Estimates, from a fitted model

For each compound: ML-estimated Young's modulus E [GPa]; ML-estimated Debye temperature [kelvin]; ML-estimated formation enthalpy [eV per atom]
La4FeMg 41 166 -0.09
Al2P3C2N3 180 634 -0.39
Ta0.6V0.4C 503 663 -0.67
Zr₄Ti₄GeN 190 381 -0.71
Ce₀.₈Zr₀.₂ 42 150 -0.07
Ru₂Fe₃Al 240 422 -0.16
Ba₀.₉₂Ni₄Sb₉.₉Sn₂.₁ 110 253 -0.31
Ag₀.₇₇Ge₀.₂₃ 80 216 0.03